Learned estimates of DFT results for known or invented materials (not simulated directly):

compound  space group  functional  direct absorption at 589 nm [per μm]
C₅H₅Ag₂Br₂NS  P2₁/c, No. 14  ML-r2SCAN+rVV10 shifted to the HSE06 gap  0.0
EuSc₂TlN₂O₉  P1̄, No. 2  ML-r2SCAN shifted to the HSE06 gap  0.0
La₄Se₃S₄  C2/m, No. 12  ML-r2SCAN+rVV10 shifted to the HSE06 gap  0.0
P₂Zn₆TeSBr₄  P1, No. 1  ML-r2SCAN+rVV10 shifted to the HSE06 gap  0.0
CaCePa₂O₈  I4̄m2, No. 119  ML-r2SCAN shifted to the HSE06 gap  0.0
BeGe₂P₂  P4̄m2, No. 115  ML-r2SCAN+rVV10 shifted to the HSE06 gap  2.7
CsTlZrS3  P21/m  ML-r2SCAN+rVV10 shifted to the HSE06 gap  0.4
CaMgTiSiAs₄O₁₆  Imm2, No. 44  ML-r2SCAN shifted to the HSE06 gap  0.0